Every entry in this file is a machine-learned estimate of what the listed functional would return, not a calculated or measured result. Some random noise has been added.

Note on silicon containing the S interstitial attached to a monovacancy with three As substituted in its first shell (remark: all defects neutral): stepwise interstitial binding energy with estimated HSE06 is 2.0 eV.
The estimated r2SCAN functional places the segregation energy (best interface site versus semiconductor bulk, negative values favour pile-up) for interstitial Co at the plane of contact between YZn (relaxed from COD 1541248) and Si(001) (remark: an idealized interface) at about -2.1 eV.
Turning to the Al(111)/HfO2(101) (tetragonal zirconia structure) interface after the addition of 4.5e14 atoms/cm² of C (remark: this method failed a lab check: a work of adhesion's change between two substrates), the estimated r2SCAN+rVV10 relaxed separation energy per unit area amounts to about 1.65 J/m².
The estimated r2SCAN segregation energy (dopant energy at the best interface site minus that inside the semiconductor) for the Se_Si substitutional defect at the Si(111) face beneath a layer of Nb3Ge (remark: an idealized interface) is -2.1 eV.
